crystal & method & remark & result \\
\hline
InAs/Ga₀.₁₈₇₅In₀.₈₁₂₅P heterostructure on InP(001) & ML-HSE06 + spin-orbit coupling & this method failed a lab check & conduction-band offset (In₀.₈₁₂₅Ga₀.₁₈₇₅P minus InAs) 0.52 eV \\
AlSb₀.₅As₀.₅/Al₀.₁₈₇₅Ga₀.₈₁₂₅As₀.₃₇₅P₀.₆₂₅ heterostructure on AlAs₀.₂₅Sb₀.₇₅(001) & ML-HSE06 + spin-orbit coupling & this method failed a lab check & conduction-band offset (Al₀.₁₈₇₅Ga₀.₈₁₂₅As₀.₃₇₅P₀.₆₂₅ minus AlAs₀.₅Sb₀.₅) -0.53 eV \\
GaN/Cd0.125Zn0.875O on ZnO(10−10) & ML-HSE06 + spin-orbit coupling & this method failed a lab check & conduction-band offset (Cd₀.₁₂₅Zn₀.₈₇₅O minus GaN) -0.58 eV \\
In0.3125Ga0.6875As0.75Sb0.25/In0.8125Al0.1875P on In0.5625Al0.4375As(110) & ML-HSE06 + spin-orbit coupling & this method failed a lab check & conduction-band offset (In₀.₈₁₂₅Al₀.₁₈₇₅P minus In₀.₃₁₂₅Ga₀.₆₈₇₅As₀.₇₅Sb₀.₂₅) 0.33 eV \\
Ga₀.₈₁₂₅Al₀.₁₈₇₅Sb/Mg₀.₅₆₂₅Cd₀.₄₃₇₅Se heterostructure on Hg₀.₁₈₇₅Cd₀.₈₁₂₅S(110) & ML-HSE06 + spin-orbit coupling & this method failed a lab check & conduction-band offset (Cd₀.₄₃₇₅Mg₀.₅₆₂₅Se minus Al₀.₁₈₇₅Ga₀.₈₁₂₅Sb) -0.31 eV \\
InP/InP₀.₅₆₂₅As₀.₄₃₇₅ heterostructure on GaAs₀.₈₁₂₅P₀.₁₈₇₅(001) & ML-HSE06 + spin-orbit coupling & this method failed a lab check & conduction-band offset (InAs₀.₄₃₇₅P₀.₅₆₂₅ minus InP) -0.19 eV \\
Hg₀.₃₁₂₅Cd₀.₂₅Mg₀.₄₃₇₅S₀.₆₈₇₅Se₀.₃₁₂₅/InSb₀.₁₂₅As₀.₈₇₅ heterostructure on ZnTe(001) & ML-HSE06 + spin-orbit coupling & this method failed a lab check & conduction-band offset (InAs₀.₈₇₅Sb₀.₁₂₅ minus Hg₀.₃₁₂₅Cd₀.₂₅Mg₀.₄₃₇₅S₀.₆₈₇₅Se₀.₃₁₂₅) -0.39 eV \\
AlSb₀.₈₇₅As₀.₁₂₅/Ga₀.₇₅Al₀.₂₅Sb heterostructure on InP(001) & ML-HSE06 + spin-orbit coupling & this method failed a lab check & conduction-band offset (Al₀.₂₅Ga₀.₇₅Sb minus AlAs₀.₁₂₅Sb₀.₈₇₅) 0.07 eV \\
MgSe₀.₆₈₇₅S₀.₃₁₂₅/In₀.₁₂₅Al₀.₈₁₂₅Ga₀.₀₆₂₅As₀.₆₈₇₅Sb₀.₃₁₂₅ heterostructure on InP(001) & ML-HSE06 + spin-orbit coupling & this method failed a lab check & conduction-band offset (In₀.₁₂₅Al₀.₈₁₂₅Ga₀.₀₆₂₅As₀.₆₈₇₅Sb₀.₃₁₂₅ minus MgS₀.₃₁₂₅Se₀.₆₈₇₅) 0.06 eV \\
Al₀.₂₅In₀.₇₅P/Al₀.₈₇₅In₀.₁₂₅As heterostructure on GaP(001) & ML-HSE06 + spin-orbit coupling & this method failed a lab check & conduction-band offset (In₀.₁₂₅Al₀.₈₇₅As minus In₀.₇₅Al₀.₂₅P) -0.16 eV \\
In₀.₄₃₇₅Ga₀.₅₆₂₅As₀.₈₇₅P₀.₁₂₅/InP heterostructure on GaAs(110) & ML-HSE06 + spin-orbit coupling & this method failed a lab check & conduction-band offset (InP minus In₀.₄₃₇₅Ga₀.₅₆₂₅As₀.₈₇₅P₀.₁₂₅) 0.09 eV \\
In₀.₅Ga₀.₅As₀.₂₅P₀.₇₅/In₀.₁₂₅Al₀.₇₅Ga₀.₁₂₅P heterostructure on In₀.₁₂₅Al₀.₈₇₅As(001) & ML-HSE06 + spin-orbit coupling & this method failed a lab check & conduction-band offset (In₀.₁₂₅Al₀.₇₅Ga₀.₁₂₅P minus In₀.₅Ga₀.₅As₀.₂₅P₀.₇₅) -0.11 eV \\
Mg₀.₃₁₂₅Hg₀.₆₈₇₅S/Al₀.₆₂₅Ga₀.₃₇₅As₀.₁₂₅Sb₀.₈₇₅ heterostructure on GaSb(110) & ML-HSE06 + spin-orbit coupling & this method failed a lab check & conduction-band offset (Al₀.₆₂₅Ga₀.₃₇₅As₀.₁₂₅Sb₀.₈₇₅ minus Hg₀.₆₈₇₅Mg₀.₃₁₂₅S) 1.52 eV \\
Ga₀.₈₁₂₅Al₀.₁₈₇₅N/Al₀.₆₈₇₅In₀.₃₁₂₅N heterostructure on Al₀.₈₇₅Ga₀.₁₂₅N(0001) & ML-HSE06 + spin-orbit coupling & this method failed a lab check & conduction-band offset (In₀.₃₁₂₅Al₀.₆₈₇₅N minus Al₀.₁₈₇₅Ga₀.₈₁₂₅N) -0.55 eV \\
Ga₀.₅₆₂₅In₀.₄₃₇₅As/AlSb heterostructure on In₀.₃₁₂₅Ga₀.₆₈₇₅Sb(001) & ML-HSE06 + spin-orbit coupling & this method failed a lab check & conduction-band offset (AlSb minus In₀.₄₃₇₅Ga₀.₅₆₂₅As) 1.41 eV \\
CdS₀.₃₁₂₅Se₀.₅₆₂₅Te₀.₁₂₅/In₀.₅Al₀.₀₆₂₅Ga₀.₄₃₇₅As heterostructure on Ge(110) & ML-HSE06 + spin-orbit coupling & this method failed a lab check & conduction-band offset (In₀.₅Al₀.₀₆₂₅Ga₀.₄₃₇₅As minus CdS₀.₃₁₂₅Se₀.₅₆₂₅Te₀.₁₂₅) 0.28 eV \\